Estimated by a model fitted to DFT

| formula | space group | case | method | remark | result |
|---|---|---|---|---|---|
| GeO2 | P3121 | C(i) in the -2 charge state, α-quartz | estimated r2SCAN | - | diffusion barrier 1.95 eV |
| In0.5Ga0.5As, with In and Ga in alternate (001) planes (the real alloy is mostly random) | - | Lu_Ga-Si_Ga pair | ML-HSE06 | - | stabilization energy of the pair in Lu_Ga(0) + Si_Ga(+1) → Lu_Ga–Si_Ga(+1) 0.04 eV |
| zinc-blende ZnSe | F-43m | complex of O at an interstitial site and a single Cr interstitial at nearest-neighbour separation | ML-predicted HSE06 | shallow levels aren't counted | ε(+1/0) above the valence band maximum 1.66 eV |
| β-Ga2O3 | - | single Cl interstitial next to N substituting for O | ML-predicted HSE06 | - | equilibrium binding energy at the host's own trapped hole's level -1.18 eV |
| HfO2 | Pca21 | interstitial Fe atom carrying total charge +3, polar orthorhombic | ML-predicted r2SCAN | - | hopping barrier for long-range diffusion 2.63 eV |
| HfZrO4 | Pc | I atom occupying an O site next to a V_Hf vacancy, an ordered alloy | surrogate HSE06 | shallow levels aren't counted | transition level above valence band (+5/+3) 0.93 eV |
| Si2N2O | - | Ga in interstitial configuration in the +3 charge state, orthorhombic | ML-r2SCAN | - | activation energy for migration 0.75 eV |
| diamond cubic Si | Fd-3m | Mn interstitial beside Se substituting for Si | ML-HSE06 | - | equilibrium binding energy at the valence band's top -0.53 eV |
| zinc-blende GaSb | - | F(i) in charge state -1 | ML-r2SCAN | - | energy barrier for diffusion (excluding formation) 0.86 eV |
| crystalline InGaZnO4, with Ga and Zn ordered in rows | - | substitutional Ba on the Ga site in the first coordination shell of an extra F atom between lattice sites | estimated HSE06 | - | fixed-charge binding energy for Ba_Ga(-1) + F_i(-1) → Ba_Ga–F_i(-2) 0.4 eV |
| bixbyite In2O3 | - | interstitial F immediately neighbouring a single S atom replacing O | estimated HSE06 | shallow levels aren't counted | ε(+1/-1) − E_V 2.07 eV |
| wurtzite GaN | - | one Ta atom in place of a host Ga atom directly beside the Hf_Ga substitutional defect | surrogate HSE06 | shallow levels aren't counted | transition level above valence band (+3/+2) 1.95 eV |
| AlN | - | Cr_int [+1], wurtzite | ML-predicted r2SCAN | - | migration barrier 2.11 eV |
| cubic BN | - | Hf substituting for B next to Ga on the N sublattice | estimated HSE06 | shallow levels aren't counted | ε(+3/+2) referenced to the valence band edge 0.47 eV |
| TiO2 | P42/mnm | Ca migration by the vacancy mechanism, rutile, on Ti's site, paired with a vacancy of Ti, charge -6 | ML-predicted HSE06 | - | energy barrier for diffusion (excluding formation) 1.87 eV |
| zinc-blende GaAs | F-43m | B_Ga-F_As pair | estimated HSE06 | - | binding energy for B_Ga(0) + F_As(-2) → B_Ga–F_As(-2) 0.44 eV |
| m-ZrO2 | - | complex of the O vacancy and an extra, interstitial Cr atom | ML-estimated HSE06 | shallow levels aren't counted | +2/+1 charge-state transition energy above the VBM 3.52 eV |
| 4H-SiC | P63mc | complex of W substituting for Si and a missing Si atom | surrogate HSE06 | - | binding energy associated with W_Si(0) + v_Si(-2) → W_Si–v_Si(-2) 1.91 eV |
| cubic ZnTe | - | complex of the Te monovacancy and the Y-on-Zn substitution at nearest-neighbour separation | surrogate HSE06 | - | energy released by the reaction Y_Zn(-1) + v_Te(0) → Y_Zn–v_Te(-1) 0.94 eV |
| alpha-Ge | - | O_Ge-F_i complex | ML-predicted HSE06 | - | binding energy, neutral complex from neutral partners 1.65 eV |
| corundum (Al2O3) | - | complex of a Sc atom occupying an Al site and a Cl_i interstitial | ML-HSE06 | - | binding energy associated with Sc_Al(0) + Cl_i(+2) → Sc_Al–Cl_i(+2) 0.53 eV |
| Sc2O3 | Ia-3 | S(i) in charge state +2, bixbyite | ML-predicted r2SCAN | - | energy barrier for diffusion (excluding formation) 1.57 eV |
| 2H-MoS2 | P63/mmc | Al on Mo's site next to Te on S's site | surrogate HSE06 | - | binding energy of the pair in charge state 0 0.6 eV |
| 2H-WSe2 | P63/mmc | complex of aluminum substituting for tungsten and substitutional phosphorus on the selenium sublattice | ML-HSE06 | shallow levels aren't counted | transition level for 0/-1 relative to the VBM 0.38 eV |